# Neural-network predictions for materials that may not exist

ML-r2SCAN+rVV10 run on In8Sc7Tm3N8 in P4/nmm finished: lowest principal unscreened plasma frequency = 1.0 eV
ML-r2SCAN+rVV10 shifted to the HSE06 gap run on La2BaO4 in R-3m finished: Δn(589 nm) = 0.03